Estimated by a model fitted to DFT

crystal, space group, system, theory, binding energy (positive if they attract) (In_Ga(0) + S_P(+1) → In_Ga–S_P(+1)) [eV]
zinc-blende GaP, F-43m, In on Ga's site next to S on P's site, ML-estimated HSE06, 0.1